Estimated by a model fitted to DFT

According to ML-r2SCAN+rVV10, NiAl(110) deposited on CeO2(111) (remark: this method failed a lab check: a work of adhesion's change between two substrates) has a work of separation of 1.56 J/m².

At the ML-r2SCAN+rVV10 level, cubic CuI(100)/SrSnO3(010) shows a work of separation of 0.82 J/m².

According to ML-r2SCAN+rVV10, Pm-3n W(110) on Cmcm YGe(010) has a work of separation of 3.29 J/m².

At the ML-r2SCAN+rVV10 level, Nb3Au(100)/Er2O2Se(01-11) (remark: this method failed a lab check: work of separation) shows a work of separation of 1.77 J/m².

According to ML-r2SCAN+rVV10, P4/mcc NbTe4(100) on I4/m Ti5Se4(110) has a work of separation of 0.81 J/m².

At the ML-r2SCAN+rVV10 level, CoB(001)/Li(110) shows a work of separation of 2.62 J/m².

At the ML-r2SCAN+rVV10 level, NaI(100)/CeO2(111) shows a work of separation of 0.31 J/m².

According to ML-r2SCAN+rVV10, BaMg2P2(0001)/BaMg2Sb2(0001) has a work of separation of 0.86 J/m².

At the ML-r2SCAN+rVV10 level, ZrRu(100)/SrMg(111) shows a work of separation of 3.3 J/m².

At the ML-r2SCAN+rVV10 level, RhSi(111)/Y4C5(010) shows a work of separation of 3.5 J/m².

According to ML-r2SCAN+rVV10, Sr2Nb5O9(001)/La2O2Se(01-11) (remark: this method failed a lab check: work of separation) has a work of separation of 1.24 J/m².

At the ML-r2SCAN+rVV10 level, Pm-3m TmAu(100) on Pnma ScAlO3(100) (remark: this method failed a lab check: work of separation) shows a work of separation of 2.01 J/m².

According to ML-r2SCAN+rVV10, Pt3Si(110)/HfSi2(001) has a work of separation of 3.8 J/m².

According to ML-r2SCAN+rVV10, P63/mmc PtSb(10-10) on P63/mmc LaSeF(10-14) (remark: this method failed a lab check: work of separation) has a work of separation of 0.64 J/m².

According to ML-r2SCAN+rVV10, P4/nmm SrHCl(001) on Fd-3m Ge(111) has a work of separation of 0.31 J/m².

At the ML-r2SCAN+rVV10 level, Sb2Te3(0001)/Ag5SbS4(110) shows a work of separation of 0.3 J/m².

According to ML-r2SCAN+rVV10, NiSi2(111)/LaSb(100) has a work of separation of 1.33 J/m².

According to ML-r2SCAN+rVV10, Cd(10-11)/Sn(110) has a work of separation of 1.23 J/m².

At the ML-r2SCAN+rVV10 level, Pm-3m LaZn(110) on P4/mmm CuAu(101) shows a work of separation of 2.52 J/m².

At the ML-r2SCAN+rVV10 level, Bi(0001)/OsP2(010) (remark: this method failed a lab check: work of separation) shows a work of separation of 0.8 J/m².

According to ML-r2SCAN+rVV10, K(110)/Na3OCl(110) (remark: this method failed a lab check: work of separation) has a work of separation of 0.36 J/m².

At the ML-r2SCAN+rVV10 level, hexagonal Co(0001)/TbHg(100) shows a work of separation of 3.46 J/m².

At the ML-r2SCAN+rVV10 level, hexagonal Co(10-10)/Hf3Ge2(110) shows a work of separation of 4.08 J/m².

According to ML-r2SCAN+rVV10, CsAu(100)/PdP2O6(010) has a work of separation of 0.78 J/m².